Estimated by a model fitted to DFT

{"compound": "ruthenium(0001)/β-gallia-type gallium oxide (010) interface", "method": "ML-r²SCAN+rVV10", "remark": "this method failed a lab check: a work of adhesion's change between two substrates", "ideal work of separation (W_sep) [J/m2]": 2.34}
{"compound": "Mg(0001) on CoSi2(110) (fluorite structure)", "method": "ML-r²SCAN+rVV10", "remark": "this method has passed no lab check, and failed one on pairs that react", "ideal work of separation (W_sep) [J/m2]": 2.19}
{"compound": "Zn(0001) on SiC(11−20) (4H structure)", "method": "ML-r²SCAN+rVV10", "remark": "this method failed its lab check", "ideal work of separation (W_sep) [J/m2]": 1.71}
{"compound": "bismuth oxybromide (001) [P4/nmm]/AlInAs₂(100) [P4̄m2] [zincblende (110)]", "method": "ML-r²SCAN+rVV10", "separation work [J/m2]": 0.19}